A machine-learned model estimated all of the following values to approximate the stated functional; they are not calculations or measurements. Some random noise has been added.

Result for the Pt_i defect next to W at a site normally held by Si in silicon, ML-predicted HSE06 level, defect-pair binding energy (all species neutral, positive for attraction): about 1.85 eV.
Q: What is the ML-predicted HSE06 complex binding energy (sum of the two neutral formation energies minus that of the neutral pair) for the nearest-neighbour pair of Ca substituting for Ge and the Hf_Si substitutional defect in SiGe (F-43m)? A: about 2.5 eV.
The ML-predicted HSE06 prediction for the binding energy of the added interstitial of a single Ru interstitial added to a vacant site bordered by four Zn in substitutional positions in germanium (remark: all defects neutral) is 2.6 eV.
For a system consisting of an extra W atom between lattice sites bound to the N4V cluster in Si (Fd-3m), the ML-predicted HSE06 capture energy (drop in energy on adding one neutral interstitial to the neutral cluster) is -0.16 eV.
Turning to the nearest-neighbour pair of the Nb-on-Ge substitution and the S-on-Ge substitution in SiGe, ordered as zinc blende (the real alloy is random), the ML-predicted HSE06 binding energy (separated minus paired, all defects neutral) amounts to 0.8 eV.
For the defect in germanium made by adding an interstitial Ni atom to a single Ga3V defect (remark: all defects neutral), the interstitial trapping energy expected from ML-predicted HSE06 is 2.4 eV.
Next is a complex of Nb at a site normally held by Ge and one Cd atom in place of a host Si atom at nearest-neighbour separation in SiGe (F-43m), where ML-predicted HSE06 puts the binding energy (drop in energy from two distant neutral defects to one neutral pair) at 0.96 eV.
For interstitial Li held at a dopant-vacancy complex of composition S3V in Si (remark: all defects neutral), the binding energy of the added interstitial expected from ML-predicted HSE06 is 1.73 eV.
The ML-predicted HSE06 value of the pair stabilization energy (energy saved by combining two neutral defects into a neutral complex) for the nearest-neighbour configuration of the Pd_i defect and interstitial Co in Si is 1.2 eV.
For a system consisting of interstitial Zn next to H occupying one Ge site in SiGe, ordered as zinc blende (the real alloy is random), the ML-predicted HSE06 neutral-pair binding energy (positive when the pair is more stable than its separate neutral parts) is 4.18 eV.
Within the ML-predicted HSE06 approximation, the neutral-pair binding energy (positive when the pair is more stable than its separate neutral parts) for a substitutional Bi atom with a single Ru atom replacing Ge as its nearest neighbour in Ge takes the value 1.4 eV.
If ML-predicted HSE06 is used for a pair of adjacent defects in SiGe comprising the Cu_i defect and substitutional Zr on the Ge site, the resulting binding energy (cost of moving the two defects far apart, all species neutral) is 0.9 eV.
The ML-predicted HSE06 result for the pair binding energy (neutral charge states, negative if unbound) of the Au_i defect immediately neighbouring a single vanadium interstitial in germanium is 1.6 eV.
In this work, the binding energy (drop in energy from two distant neutral defects to one neutral pair) for a pair of adjacent defects in germanium comprising a single Co interstitial and Sb occupying one Ge site at the ML-predicted HSE06 level is about 0.8 eV.
The binding energy (cost of moving the two defects far apart, all species neutral) for the nearest-neighbour pair of the Mn interstitial and one Mg atom in place of a host Ge atom in SiGe, ordered as zinc blende (the real alloy is random), according to ML-predicted HSE06, is about 2.4 eV.
Applied to the Hf_i defect trapped by a vacancy with two N on neighbouring lattice sites in Ge (Fd-3m), ML-predicted HSE06 gives the sequential binding energy (energy with which the preformed neutral cluster holds one further neutral interstitial) as 5.3 eV.
The ML-predicted HSE06 data give the trap binding energy (last interstitial only, all species neutral, positive if trapped) for the Cr interstitial held at the Sn4V complex in germanium as about 2.3 eV.
What does ML-predicted HSE06 give for the pairing energy (isolated neutral defects minus neutral pair, positive if bound) of the 1NN complex of Au on the Ge sublattice with Pd on the Ge sublattice in SiGe (F-43m)? about 0.57 eV.
